Estimates, from a fitted model

Columns: ML-estimated lattice constant a [Å]; ML-estimated bulk modulus [GPa]; ML-estimated shear modulus [GPa]; ML-estimated ΔH_f [eV/atom]; ML-estimated volume per atom [Å³]
zirconium aluminum bismuth carbide Zr2Al0.7Bi0.3C (P6_3/mmc, no. 194) 3.462 131 90 -0.83 17.39
Zr4Ga2P (Fd-3m) 9.38 128 73 -0.93 18.80
Zn3PCl3 (Pm-3m, no. 221) 6.90 41.0 21 -1.02 22.0
tantalum vanadium carbide Ta3V2C (P4_132, no. 213) 6.84 241 110 -0.36 14.24
Lu-Pd compound LuPd2 (Fm-3m, no. 225) 7.53 142 50 -0.88 17.69
nickel vanadium oxide Ni4VO5 (I4/m, no. 87) 5.308 180 80 -1.53 9.48
K0.992Lu1.096Sm0.015Gd0.015S2 (R-3m, no. 166) 3.960 51 32 -2.13 24.7
NdGe2P2 (I4/mmm) 5.040 74 46 -0.72 20.7
gadolinium palladium silicide GdPdSi (F-43m, no. 216) 6.57 113 48 -1.00 19.14
Co3Nb4O12 (Im-3) 5.601 160 65 -2.40 11.28
neodymium osmium vanadium oxide NdOsVO (P4/nmm, no. 129) 4.280 151 62 -1.48 15.82
GeNdPd (P6_3mc, no. 186) 4.413 107 37 -1.00 21.0
Ta2HgGeSe4 (I-42m, no. 121) 5.513 58 26 -0.66 22.5
Cs2Te0.3Mn0.7W3O12 (P6_3, no. 173) 8.59 63 29 -2.23 15.86
Nb2P0.57As0.43N (P6_3/mmc, no. 194) 3.303 228 130 -1.01 13.50
HoPAu (P-62m, no. 189) 4.932 111 49 -1.05 19.61